A fitted model's guesses for materials that may not exist

crystal & space group & method & remark & result \\
\hline
KCaAsTe₃ & P2₁/c & ML-r²SCAN+rVV10 & - & θD 165 K \\
SrB2O3(OH)2 & P21 & ML-r²SCAN + SOC & - & r2SCAN band gap with spin-orbit coupling 6.17 eV \\
CaCoPt₄In₂ & P6̄m2 & ML-r2SCAN meta-GGA & - & absorptive part of the interband relative permittivity at 0.75 eV 50.1 \\
interface of GaAs with Al₀.₆₈₇₅Ga₀.₃₁₂₅As, strained to Ge (110) & - & ML-HSE06 + SOC & - & estimated band gap of Al₀.₆₈₇₅Ga₀.₃₁₂₅As 1.96 eV \\
Rb₂TcBr₄Cl₂ & I4/mmm & ML-r²SCAN + SOC & - & valence-band spin-splitting constant 0.0000 eV Å \\
Sr2Ca2LaYMg8 & P3m1 & ML-r2SCAN meta-GGA & - & density of states at the Fermi level 0.80 per eV per atom \\
YNbZn₃ & Cmcm & ML-r2SCAN meta-GGA & - & ρλ along the worst axis 44.6 ×10⁻¹⁶ Ω m² \\
Cs2LaBiSe5S2 & C2/c & ML-r²SCAN+rVV10 & - & energy separation ΔE to the next valence band 0.119 eV \\
Mg₃Si₂N₂O₁₁ & P1 & ML-r2SCAN meta-GGA & - & phonon contribution to the static permittivity 2.56 \\
Y2CoCu & P21/m & ML-r2SCAN meta-GGA & - & normalized volume derivative of the magnetic moment, (V/M)(dM/dV) 1.99 \\
CaAlSbO & P6₃mc & ML-r2SCAN meta-GGA & - & polaron mass for holes 0.64 m₀ \\
CaMnZn & Pnma & ML-r2SCAN meta-GGA & - & hyperbolic window width 0.000 eV \\
Y₂SiSeS₈ & I4̄ & ML-r²SCAN shifted to the HSE06 gap & - & refractive index along the c axis at 589 nm 2.74 \\
C₁₀H₂₂Br₂N₄S₂ & P1̄ & ML-r²SCAN+rVV10 & - & bulk modulus 11 GPa \\
V (110) coating on Li₂O (111) & - & ML-r²SCAN+rVV10 & this method failed a lab check & angle of contact 138 degrees \\
MgAg (100) on YbIn (110) & - & ML-r²SCAN+rVV10 & - & contact potential difference Φ(MgAg) − Φ(YbIn) 0.51 eV \\
Rb₄Ga₂O & I4/mmm & ML-r2SCAN meta-GGA & - & single-crystal elastic constant C33 24 GPa \\
Ca₉Ge₃Se₉S₂O & P6₃/mmc & ML-r²SCAN+rVV10 & - & average phonon wavenumber 166 cm⁻¹ \\
Zr₃SnSe₈ & P2₁/m & ML-r²SCAN+rVV10 & - & L* (CIELAB colour) 65.0 \\
HoHO & F-43m & ML-r2SCAN meta-GGA & - & highest thickness-shear piezoelectric coupling K² 0.3 % \\
RbLiPbCl₆ & P312 & ML-r²SCAN+rVV10 & - & mdh* 19.3 m₀ \\
V₃AuC₂ & P6₃/mmc & ML-r2SCAN meta-GGA & - & absorptive part of the interband relative permittivity at 2 eV 23.1 \\
Sc3Ti9Ga2 & Immm & ML-r2SCAN meta-GGA & - & imaginary part of the dielectric function at 633 nm 21.5 \\
MgSc6Ge2Ru & P-421m & ML-r2SCAN meta-GGA & - & mean sound speed 3.55 km s⁻¹ \\